A fitted model's guesses.

ML-DFT-r2SCAN gives monoclinic C$_{16}$H$_{16}$BrNO$_{5}$ (P2$_{1}$, monoclinic) a CBM effective mass of 10.0 m0.

ML-r²SCAN+rVV10 gives triclinic KC$_{4}$O$_{3}$SF$_{9}$ (P-1, triclinic) a CBM effective mass of 3.5 m0.

ML-r²SCAN+U predicts that tetragonal cobalt hafnium tin oxide (Co$_{2}$HfSnO$_{6}$) (I4$_{1}$22, tetragonal) has a CBM effective mass of 0.39 m0.

ML-r²SCAN+rVV10 gives triclinic C$_{2}$H$_{15}$MgNO$_{11}$S (P-1, triclinic) a CBM effective mass of 0.95 m0.

ML-DFT-r2SCAN gives triclinic CuLi$_{6}$B$_{4}$O$_{10}$ (P1, triclinic) a CBM effective mass of 25.6 m0.

ML-r²SCAN+rVV10 gives monoclinic RbH$_{2}$PO$_{3}$S (Cm, monoclinic) a CBM effective mass of 0.48 m0.

ML-DFT-r2SCAN gives tetragonal manganese thiogallate (MnGa$_{2}$S$_{4}$) (I-42m, tetragonal) a CBM effective mass of 0.35 m0.

ML-r²SCAN+rVV10 gives Rb4PuAs5 (I4/m) a CBM effective mass of 7.3 m0.

ML-r²SCAN+rVV10 predicts that monoclinic C$_{6}$H$_{8}$Be$_{2}$F$_{6}$N$_{4}$ (C2/c, monoclinic) has a CBM effective mass of 4.8 m0.

ML-r²SCAN+rVV10 gives monoclinic CdLiFrB$_{2}$S$_{5}$ (P2$_{1}$, monoclinic) a CBM effective mass of 1.49 m0.

ML-DFT-r2SCAN predicts that α-potassium carbonate has a CBM effective mass of 0.64 m0.

ML-r²SCAN+rVV10 gives monoclinic Bi$_{4}$Ag$_{5}$Cu$_{5}$Na$_{8}$Rb$_{12}$P$_{6}$ (C2/m, monoclinic) a CBM effective mass of 0.36 m0.